Estimates for ideal, clean interfaces

Calculations on the B2 TiRe(110)/rhombohedral BiFeO3(11-20) interface with ML-estimated r2SCAN+rVV10 (remark: this method failed a lab check: work of separation) yield a work of separation of 3.84 J/m². Calculations on the NaTl-type LiGa(110)/C15 YRh2(110) interface with ML-estimated r2SCAN+rVV10 yield a work of separation of 2.72 J/m². Calculations on the monoclinic Co2Al9(101)/hexagonal CrSb(0001) interface with ML-estimated r2SCAN+rVV10 yield a work of separation of 2.19 J/m². Calculations on the tetragonal Nb21S8(110)/cubic ZrRu(110) interface with ML-estimated r2SCAN+rVV10 yield a work of separation of 3.72 J/m². With ML-estimated r2SCAN+rVV10, we obtain for the B-terminated Ta2B(001) (CuAl2 structure)–Cr(110) interface (remark: this method has passed no lab check, and failed one on pairs that react) a work of separation of 4.75 J/m². Calculations on Fd-3m HfW2(100) on Pnma IrGe(001) with ML-estimated r2SCAN+rVV10 yield a work of separation of 4.9 J/m². With ML-estimated r2SCAN+rVV10, we obtain for the hexagonal V2AlC(0001)/orthorhombic NbB(001) interface a work of separation of 4.72 J/m². With ML-estimated r2SCAN+rVV10, we obtain for Im-3m Mo(110) on P4/mbm Ta3B2(111) a work of separation of 5.24 J/m².